Surrogate-model predictions for materials that may not exist

According to ML-r2SCAN, BaRhGa (Pnma) has a free-carrier plasma energy without interband screening of 2.9 eV.
At the ML-r2SCAN+rVV10 level, Mn2ZnAl6Sb6Te3 (R3) shows a highest magnetic moment on any atom of 4 Bohr magnetons.
According to ML-r2SCAN+rVV10 shifted to the HSE06 gap, Sr2Ca3Br10 (Fmm2) has an ideal solar cell efficiency for a 0.5 μm thick absorber with direct absorption only of 0 %.
According to ML-r2SCAN+rVV10 and r2SCAN, RuBrCl₅ (C2/c) has a ΣI_IR of 1386 km/mol.
At the ML-r2SCAN level, Sc₆FePd₂ (P6̄2m) shows an imaginary part of the interband dielectric function at 2 eV of 16.
At the ML-r2SCAN level, VSiTe₃ (P1̄) shows an elastic tensor component C13 of 13 GPa.
At the ML-r2SCAN shifted to the HSE06 gap level, Cd₂As₂O₇ (P1̄) shows a direct absorption onset at α = 1 μm⁻¹ of 4.3 eV.
At the ML-r2SCAN level, Al₄PtCu₂Ni (R3̄m) shows an elastic tensor component C13 of 87 GPa.